A fitted model's guesses for known or invented materials

When a (10-1)-oriented BiCs4Sb3 surface (space group P21, monoclinic) is calculated with ML-DFT (r2SCAN), the ionisation energy is 2.21 eV.

When GaLa9O11 (space group C2, monoclinic) is calculated with ML-r2SCAN+rVV10, the G is 47.5 GPa.

We ran ML-r2SCAN+rVV10 on SrTiO3(100) (Pm-3m) with a TiTc(111) (Pm-3m) overlayer (remark: this method failed a lab check) and found that its ideal work of separation (W_sep) is 2.71 J/m^2.

We ran an ML model of the study of a defect (r2SCAN, against HSE06's band edges) on a hydrogen interstitial (H_i) in ScY2N3 (space group P-3m1, trigonal) (remark: further charges may be stable) and found that its defect formation energy at mid-gap under the most favorable growth conditions is 0.45 eV.

We ran ML-DFT (r2SCAN) on a-TeZrON (32 at.% Te, 6.6 at.% Zr, 30.1 at.% O and 31.3 at.% N) (remark: a learned potential made the glass) and found that its dielectric constant κ (static) is 22.3.

We ran ML-r2SCAN+rVV10 on Al7In2Ga2Sb11 (space group I-42m) and found that its electron band mass is 0.223 m_e.

We ran ML-hybrid DFT (HSE06) on the (0001) surface of In12W8C3N18O9 (space group P31) (from the bulk band edges) and found that its ionisation energy is 7.29 eV.

When the tellurium vacancy (VTe) in Sc2TeO2 (space group Immm, orthorhombic) (Δμ at the growth limit of lowest defect ΔHf) is calculated with ML-r2SCAN+rVV10 with HSE06 band edges (remark: further charges may be stable), the formation energy with the Fermi level at midgap is 1.07 eV.

When amorphous B69Pb24Ti7 oxide is calculated with ML-DFT (r2SCAN) (remark: a learned potential made the glass), the dielectric constant κ (static) is 9.4.

We ran ML-HSE06 + SOC on the interface of In0.6875Al0.1875Ga0.125P with AlAs0.6875P0.1875Sb0.125, strained to In0.25Ga0.75As (001) (remark: this method failed a lab check) and found that its conduction band offset ΔEc (positive if lower in In0.6875Al0.1875Ga0.125P) is -0.05 eV.

We ran ML-DFT (r2SCAN) on a dilute Mo solute in Ta (space group Im-3m) and found that its solution energy referenced to the solute's elemental chemical potential is -0.34 eV.

When the neutral nickel vacancy (VNi) in Ni2Ba2Sb3 (space group Cmcm, orthorhombic) (Ni-rich) is calculated with ML-DFT (r2SCAN), the formation enthalpy is 0.28 eV.